Estimates, from a fitted model

compound | ML-estimated band gap energy [eV]
holmium gallium oxide HoGaO3, 5.09
Y2Ti2Ag3Sb3O16, 2.61
gadolinium scandium sulfide Gd2.2Sc1.8S6, 2.03
sodium zinc telluride Na2Zn3Te4, 2.22
Cu2CdSn0.75Ge0.25S4, 1.50
Cd5.7Be0.3P7, 1.21
magnesium lead selenide Mg2PbSe4, 1.33
aluminum zinc selenide Al2Zn2Se5, 2.90
Li0.6Ag0.4SbTe2 (No. 225), 0.46
strontium cerium palladium oxide Sr3CePdO6, 2.05
tantalum rhodium sulfide Ta2RhS6 (No. 12), 0.70
lanthanum barium lithium selenide LaBaLiSe3, 2.69
Rb2Sc2SiS6, 2.70
Rb0.04K1.96TeF6, 5.04
barium magnesium oxide Ba2MgO3, 4.97
SrGeSe3, 2.04
As4Pd3S9, 1.61
KSnAsO5, 3.95
HfTaN3, 1.70
cobalt indium oxide CoInO3, 1.48
Ba2Sb2S3O2, 2.40
GaP0.6Sb0.4, 1.51
holmium phosphide HoP5, 0.68
EuTe0.99Se0.01, 2.15
RuSe1.88Te0.12, 0.81
ruthenium osmium sulfide Ru0.4Os0.6S1.92, 1.60
SrLi2GeSe4 (No. 121), 2.55
CaZn3Ag3P3Se13, 2.10
MnSc2S2.5As1.5, 0.74
GeMgP2, 2.08
AlGaCl, 1.76
Cs0.065Cu0.585Ga0.62Ge0.385S2, 2.55